Estimates for ideal, clean interfaces

| Crystal | Method | Remark | Ideal work of separation [J/m2] |
|---|---|---|---|
| Th (111) grown on CuAl2 (110) | ML-predicted r²SCAN+rVV10 | - | 2.61 |
| AlPO4 (0001) grown on ZnPdF6 (0001) | ML-predicted r²SCAN+rVV10 | - | 1.76 |
| NbIr (110) grown on HfS3 (001) | ML-predicted r²SCAN+rVV10 | this method failed a lab check: work of separation | 2.03 |
| NdSb (100) grown on ZnV2O6 (001) | ML-predicted r²SCAN+rVV10 | this method failed a lab check: work of separation | 1.15 |
| Li2S (111) grown on Ag2SiS3 (10-1) | ML-predicted r²SCAN+rVV10 | - | 0.39 |
| BaSnO3 (100) grown on KH (100) | ML-predicted r²SCAN+rVV10 | - | 2.03 |
| Pd(001) on GeO2(110) (rutile structure) | ML-predicted r²SCAN+rVV10 | this method failed a lab check: a work of adhesion's change between two substrates | 1.25 |
| LiCl (100) grown on Cs2TeCl6 (110) | ML-predicted r²SCAN+rVV10 | - | 0.19 |
| Fd-3m Pd13Te3(111) on P63/mmc Hf3Al3C5(0001) | ML-predicted r²SCAN+rVV10 | - | 3.92 |
| Au (001) in contact with TiC (110) | ML-predicted r²SCAN+rVV10 | this method has passed no lab check, and failed one on pairs that react | 2.86 |
| NbSe2 (0001) grown on Nb5Ge3 (110) | ML-predicted r²SCAN+rVV10 | - | 2.01 |
| SrAg5 (11-21) grown on TiSe2 (0001) | ML-predicted r²SCAN+rVV10 | - | 1.13 |
| P63/mmc AlTi4N3(0001) on Fm-3m Li3Sb(111) | ML-predicted r²SCAN+rVV10 | this method failed a lab check: work of separation | 1.56 |
| V2AlC (0001) grown on AgAlTe2 (101) | ML-predicted r²SCAN+rVV10 | this method failed a lab check: work of separation | 2.29 |
| Rh (110) grown on NaInS2 (10-14) | ML-predicted r²SCAN+rVV10 | this method failed a lab check: work of separation | 2 |
| Pd5B2 (100) grown on NiGe (001) | ML-predicted r²SCAN+rVV10 | - | 3.07 |
| BaO2 (110) grown on AlInN2 (110) [wurtzite (10-10)] | ML-predicted r²SCAN+rVV10 | - | 1.04 |
| Fm-3m InTe(111) on P-3m1 Sc2C(0001) | ML-predicted r²SCAN+rVV10 | - | 2.47 |
| Pb (111) in contact with Sr-ended SrHfO3 (010) | ML-predicted r²SCAN+rVV10 | this method failed a lab check: a work of adhesion's change between two substrates | 0.57 |
| tetragonal BaTiO3 (210) grown on Ge (110) | ML-predicted r²SCAN+rVV10 | - | 0.92 |
| PdGa (111) grown on Ni (110) | ML-predicted r²SCAN+rVV10 | - | 3.69 |
| Ta2Ni (110) grown on Ag3AsS3 (11-20) | ML-predicted r²SCAN+rVV10 | this method failed a lab check: work of separation | 3.16 |
| NdAlO3 (0001) grown on rhombohedral LaAlO3 (0001) | ML-predicted r²SCAN+rVV10 | - | 3.16 |
| Ti (10-10) grown on YPtSb (110) | ML-predicted r²SCAN+rVV10 | this method failed a lab check: work of separation | 2.93 |
| Pm-3m CuAu3(111) on Pnma LaGaO3(110) | ML-predicted r²SCAN+rVV10 | this method failed a lab check: work of separation | 0.77 |
| Pb(111) on VC(110) (rock salt structure) | ML-predicted r²SCAN+rVV10 | this method has passed no lab check, and failed one on pairs that react | 1.96 |
| Ag3Sn (100) grown on CaSO4 (100) | ML-predicted r²SCAN+rVV10 | this method failed a lab check: work of separation | 0.39 |
| LuMg (111) grown on V2AlC (0001) | ML-predicted r²SCAN+rVV10 | - | 2.92 |
| KErS2 (10-14) grown on Ba2ZnN2 (001) | ML-predicted r²SCAN+rVV10 | - | 0.99 |
| Cmcm Y3Ge4(001) on P63/mmc Ta3AlC2(0001) | ML-predicted r²SCAN+rVV10 | - | 3.56 |
| Si (111) grown on CsS (010) | ML-predicted r²SCAN+rVV10 | - | 0.81 |
| CuAu(101) on Si3N4(0001) (β-silicon nitride structure) | ML-predicted r²SCAN+rVV10 | this method failed its lab check | 1.31 |